Properties predicted by machine learning for possibly hypothetical materials (not calculations):

We ran ML-DFT (r2SCAN) on SnMgPr (I4/mmm, No. 139) and found that its G is 39 GPa.